Output of a DFT surrogate for materials that may not exist (not first-principles results):

[ML-vdW-DF3-opt2] YSbSe (space group P4/nmm): predicted energy band gap = 0.00 eV
[ML-r²SCAN+rVV10] YCs3Te3 (space group C2/c): predicted energy band gap = 2.44 eV
[ML-r2SCAN] SrLaMgTaO6 (space group P21): predicted energy band gap = 4.76 eV
[ML-r2SCAN] Sn2CuLaBO3 (space group Amm2): predicted energy band gap = 0.00 eV
[ML-r2SCAN] V2SrKO11 (space group P2_1/c): predicted energy band gap = 1.35 eV
[ML-r²SCANh] MgZn3Si4As4P4 (space group Pmma): predicted energy band gap = 1.52 eV
[ML-r2SCAN] Zn2YSe2S (space group Pc): predicted energy band gap = 0.00 eV
[ML-r2SCAN] MoNi2C2O (space group C2/m): predicted energy band gap = 0.00 eV
[ML-r²SCAN+rVV10] In3Ni (space group Pnma): predicted energy band gap = 0.00 eV
[ML-r2SCAN] Ti4Hg3CaO12 (space group R3): predicted energy band gap = 2.25 eV
[ML-r2SCAN] Os5ReW2B2 (space group P4/mbm): predicted energy band gap = 0.00 eV
[ML-r²SCAN+D4] NbSe2I (space group Pnma): predicted energy band gap = 0.63 eV
[ML-r²SCAN+rVV10] Bi3Hf2Se5 (space group Cmc2_1): predicted energy band gap = 0.00 eV
[ML-r2SCAN] SrY3Ge7Pt3Rh2 (space group Imm2): predicted energy band gap = 0.00 eV
[ML-r²SCAN+rVV10] FAsO2 (space group Pna2_1): predicted energy band gap = 3.38 eV
[ML-r²SCAN+U] MgMo5Sb6O24 (space group P2/m): predicted energy band gap = 2.14 eV
[ML-r²SCAN+rVV10] TiOS (space group P2_13): predicted energy band gap = 1.63 eV
[ML-r2SCAN] Nb2Ni5Al (space group Pbam): predicted energy band gap = 0.00 eV
[ML-r2SCAN] K15LiRh8F48 (space group P3): predicted energy band gap = 0.38 eV
[ML-r²SCAN+rVV10] LuPrBClO4 (space group P2_1) (remark: 4f levels left out): predicted energy band gap = 5.10 eV
[ML-r2SCAN] Ga2MnSe3S (space group P3): predicted energy band gap = 1.94 eV
[ML-r2SCAN] Ca4La2PtRh2 (space group Immm): predicted energy band gap = 0.00 eV
[ML-r2SCAN] Ni5Pd6 (space group Immm): predicted energy band gap = 0.00 eV
[ML-r2SCAN] AlMgBO4 (space group P2_1/m): predicted energy band gap = 6.42 eV